Within ML-DFT-HSE06, Cs2HfF6 (P-3m1) is found to have a clamped-ion dielectric permittivity ε(∞) of 2.18.
cubic YPd3(110) on monoclinic Nb2O5(100) was studied in ML-r2SCAN+rVV10 (remark: this method failed a lab check), where its work of separation equals 1.64 J/m².